A fitted model's guesses (not calculations)

Rb3LiBr4 [Pmmn] by ML-r2SCAN+rVV10 => hole mass 4 m_e
CaO3Sr2 [#164] by ML-r²SCAN => hole mass 1.8 m_e
Sc3(TlO4)2·8H2O [#12] by ML-r2SCAN+U+rVV10 => hole mass 7 m_e
BaBe2HgTe6Zn2 [#1] by ML-r2SCAN+rVV10 => hole mass 0.6 m_e
GeLiO4Yb [#62] by ML-r²SCAN => hole mass 6 m_e
Br10Cs4Sn3 [#139] by ML-r2SCAN+rVV10 => hole mass 0.16 m_e
AuBaBiSe3 [#11] by ML-r2SCAN+rVV10 => hole mass 0.9 m_e
Cl2Cs3O3Ta [#42] by ML-r²SCAN => hole mass 5 m_e
Au9Br3Fr8Rb4 [#229] by ML-r²SCAN => hole mass 0.6 m_e
AgLaTeS [R3m] by ML-r2SCAN+rVV10 => hole mass 0.7 m_e
CH4N5Cl [Cc] by ML-r2SCAN+rVV10 => hole mass 9 m_e
Fe2K2O8PSc [#164] by ML-r2SCAN+U => hole mass 5 m_e